Predictions of a model fitted to DFT (not calculations)

TiGeO4 [Cmmm], interstitial H; ML-r²SCAN with HSE06 band edges (remark: further charges may be stable); transition level above valence band (+1/0): 2.87 eV
hexagonal CuScO₂(101̄0) with an α-Al(111) overlayer; ML-r²SCAN+rVV10 with HSE06 band edges (remark: this method failed a lab check); electron barrier: 1.39 eV
monoclinic As₂Te₃(100) with a cubic TiN(100) overlayer; ML-r²SCAN+rVV10 with HSE06 band edges (remark: this method failed a lab check); electron barrier: 0.08 eV
amorphous Si₂₅.₆Mg₆.₄B₅.₆O₅₄.₉N₇.₅; ML-r²SCAN with HSE06's shift (remark: a learned potential made the glass; this method failed a lab check); estimated Tauc gap: 6.14 eV